ML-r²SCAN predicts that rhombohedral CoRu2 (space group R-3m) has a formation energy of 0.2 eV/atom. ML-r2SCAN+U gives the (111) surface of MoWN6 (space group Fm-3m) a surface energy of 0.6 J/m2. ML-r2SCAN+rVV10 gives Ca18GeSe6S13 (space group R3) a bulk modulus of 60 GPa. ML-r²SCAN predicts that a (0 1 0)-oriented orthorhombic TeSnO4 surface (space group Cmmm) (from the bulk band edges) has an ionization potential of 6.1 eV. ML-r²SCAN predicts that orthorhombic Ga7Ge2 (space group Pmna) has a plasma frequency of 6.7 eV. ML-HSE06 + spin-orbit coupling predicts that Zn0.9375Mg0.0625S/GaP0.9375Sb0.0625 on Hg0.125Zn0.875S(001) (remark: this method failed a lab check) has a hole barrier from the first layer into the second of -1.4 eV. ML-r2SCAN+rVV10 with HSE06 band edges gives Fe(110) on LaGaO3(010) (orthorhombic perovskite structure) an electron barrier of 2.4 eV. ML-r²SCAN gives trigonal RbTlRhF6 (space group P312) a predicted band gap of 0.2 eV.